Estimates, from a fitted model

For each compound: ML-estimated Debye temperature [K]; ML-estimated highest zone-center phonon frequency [cm⁻¹]; ML-estimated volume per atom [Å³]; ML-estimated elastic modulus E [GPa]; ML-estimated polycrystalline shear modulus [GPa]
CrAsSe0.24Te2.76 is 190 259 26 49 19.6
Bi2Cu is 150 151 25 50 17.7
Sr2CuTe0.07W0.93O6 is 360 856 12.4 150 57
NiMgC2 is 540 1396 10.6 160 64
Ir0.58Rh0.108Ba0.252Se2 is 220 266 22 80 32.2
K3LiZnSb2 is 170 438 36 20 7.9
LaRu2Ag2 (I4/mmm, #139) is 210 248 19.3 100 36.2
Au2Zr is 220 175 18.3 130 45.9